* a-Hf0.9Sr0.1O1.9/GaN heterojunction: ML-r2SCAN with hybrid band edges (remark: a learned potential made the glass; this method failed a lab check) electron barrier 1.97 eV